# ML estimates for materials that may not exist (not calculations)

| compound | space group | theory | maximum magnetic moment on an individual atom [Bohr magnetons] |
|---|---|---|---|
| CsNa₂Cr₃O₆ | P-3m1, #164 | ML-r2SCAN+U | 2.51 |
| Y₃V₇SbSiO₂₄ | P1, #1 | ML-HSE06 hybrid DFT | 0.81 |
| Mg₂Ti₂Cu₂O | I4/mmm, #139 | ML-r2SCAN meta-GGA | 0.47 |
| Ta4NbMo5 | P4/mmm | ML-r2SCAN meta-GGA | 0.305 |
| Te3Ru4PtO24 | C2/m | ML-r2SCAN meta-GGA | 0.91 |
| NaCo₂BrO₆ | R-3, #148 | ML-r2SCAN+U | 2.02 |
| V₃RuSb₄ | I4, #79 | ML-r2SCAN+rVV10 | 1.95 |
| Sr₄Nb₂OsRu | R32, #155 | ML-r2SCAN+rVV10 | 0.124 |
| FrGdI4 | I-4 | ML-r2SCAN meta-GGA | 7.0 |
| Co₅CuGe₃ | Pnma, #62 | ML-r2SCAN meta-GGA | 1.25 |
| MnCrCo₆ | I-4m2, #119 | ML-r2SCAN meta-GGA | 3.36 |
| TiCu3P2 | Pmc21 | ML-r2SCAN+rVV10 | 0.53 |
| Lu₂MoO₅ | P4/m, #83 | ML-r2SCAN meta-GGA | 0.61 |
| Cu₄Ge₂B | I4/mcm, #140 | ML-r2SCAN meta-GGA | 0.254 |
| Mn₇Fe₈Si₁₁ | P3, #143 | ML-r2SCAN meta-GGA | 2.99 |
| HfCoGa₃ | P6₃/mmc, #194 | ML-r2SCAN meta-GGA | 0.75 |
| Ru₂Bi₂Se | P-1, #2 | ML-r2SCAN+rVV10 | 0.368 |
| NiIr₆V | Fm-3m, #225 | ML-r2SCAN meta-GGA | 0.86 |
| GdAl₂₃Si₆O₄₈ | Pm, #6 | ML-PBE0 | 6.9 |
| ZrCo₅SnIr₅ | C2/m, #12 | ML-r2SCAN meta-GGA | 2.01 |
| Ti8Fe13Ge3 | C2/m | ML-r2SCAN meta-GGA | 2.54 |
| NbNiSn3 | P-1 | ML-r2SCAN meta-GGA | 0.39 |
| Cu7ZrGeMo3O20 | P1 | ML-HSE06 hybrid DFT | 0.75 |
| Mn₂BiTi | Fm-3m, #225 | ML-r2SCAN meta-GGA | 3.71 |